Estimates, from a fitted model

For each compound: ML-estimated polycrystalline Young's modulus [GPa]; ML-estimated Debye θ [K]; ML-estimated formation enthalpy [eV per atom]
La0.93Bi0.07Co1.9As2 | 140 314 -0.77
Ge6Ni12Sm | 171 368 -0.41
Hf4Mg4MnN | 137 301 -0.36
YGdYbLuSi4O14 | 177 484 -3.54
Ba19Ag8N7 | 27.8 137 -0.47
Ti0.06Ta0.94C | 514 605 -0.75
Zn3Bi2 | 40.1 158 -0.02
Er2CdSi2 | 151 332 -0.68
Nb0.68Co2.32 | 246 422 -0.16
Pt0.3Rh0.7 | 329 413 -0.02
Ge2Ir | 114 255 -0.29
Sn0.995Al0.005 | 51 199 -0.04
Pna21 Nb2Se3O14 | 67 338 -1.46
Ho6SiO11 | 187 420 -3.84
BeRh | 276 538 -0.59
Pm-3n Sr8Al3.57Si42.43 | 110 448 -0.20
Mn0.0528Al0.8Co6.32W0.8272 | 261 453 -0.09
TaTiPd | 170 288 -0.35
Fm-3m NC0.931Zr0.049 | 140 683 0.31
ScHf4FN4 | 316 415 -2.13
VNbCr2O8 | 194 562 -2.53
LaBiO3 | 90 264 -2.50
Ti3Rh0.6Ga0.4C2 | 288 612 -0.89
Rb2Dy3In12As8 | 57 189 -0.50
P63/mmc NiCr2C | 255 522 -0.11
Pmn21 CrNi3N4 | 184 506 -0.06
Se2GeO4 | 63 296 -1.14
Fd-3m Fe2La | 69 225 0.00
C6Co23 | 196 410 0.08
C3SiZr4 | 310 615 -1.02
Al0.72Fe1.28SnMo | 201 383 -0.12
Al5.2Rh0.8 | 145 473 -0.39